PbZr0.25Ti0.75O3–Ba0.5Pb0.5TiO3 heterointerface, pseudomorphic on SrTiO3(001) by an ML model of a dielectric-dependent hybrid + spin-orbit coupling (remark: this method failed a lab check) -> hole barrier from the first layer into the second 0.06 eV